Estimated by a model fitted to DFT

When orthorhombic IrSi(101) deposited on trigonal CaCd₂As₂(10-11) is calculated with ML-predicted r2SCAN+rVV10 (remark: this method failed a lab check: work of separation), the work of separation is 1.39 J/m².

When rhombohedral Sb(0001) deposited on orthorhombic Rb₂PtS₂(001) is calculated with ML-predicted r2SCAN+rVV10 (remark: this method failed a lab check: work of separation), the work of separation is 0.31 J/m².

When Pm-3m MgPd(110) on P63/mmc Nb2GaC(0001) is calculated with ML-predicted r2SCAN+rVV10, the work of separation is 3.42 J/m².

We ran ML-predicted r2SCAN+rVV10 on anti-ThCr2Si2-type La₂BiO₂(101) deposited on trigonal SiTe₂(10-10) and found that its work of separation is 1.48 J/m².

When cubic Nb₃Sn(110) deposited on pyrochlore Ca₂Ta₂O₇(110) is calculated with ML-predicted r2SCAN+rVV10 (remark: this method failed a lab check: work of separation), the work of separation is 1.38 J/m².

When P213 CoSi(111) on P63/mmc Ti3AlC2(0001) is calculated with ML-predicted r2SCAN+rVV10, the work of separation is 5.01 J/m².

We ran ML-predicted r2SCAN+rVV10 on rhombohedral PdCoO₂(01-12) deposited on cubic LuPd(110) and found that its work of separation is 3.23 J/m².

We ran ML-predicted r2SCAN+rVV10 on hexagonal Ru(10-10) deposited on cubic FeRh(100) and found that its work of separation is 4.74 J/m².

We ran ML-predicted r2SCAN+rVV10 on rhombohedral RbErS₂(0001) deposited on monoclinic PbTi₃O₇(001) and found that its work of separation is 0.69 J/m².

When P42/mnm TiO2(101) on R-3m CsICl2(01-12) is calculated with ML-predicted r2SCAN+rVV10, the work of separation is 0.37 J/m².

When Pm-3m TbHg(100) on Pm-3m YZn(111) is calculated with ML-predicted r2SCAN+rVV10, the work of separation is 2.64 J/m².

We ran ML-predicted r2SCAN+rVV10 on orthorhombic KAuO₂(011) deposited on zircon-type ZrSiO₄(100) and found that its work of separation is 0.75 J/m².

When Td-WTe₂(001) deposited on orthorhombic ZnGeN₂(010) is calculated with ML-predicted r2SCAN+rVV10 (remark: this method failed a lab check: work of separation), the work of separation is 0.36 J/m².

When tetragonal LaOF(101) deposited on cubic Na₂S(111) is calculated with ML-predicted r2SCAN+rVV10, the work of separation is 0.41 J/m².

When cubic KBr(100) deposited on rhombohedral AgScO₂(01-12) is calculated with ML-predicted r2SCAN+rVV10, the work of separation is 0.44 J/m².

When cubic CdTe(110) deposited on cubic SnTe(100) is calculated with ML-predicted r2SCAN+rVV10, the work of separation is 0.44 J/m².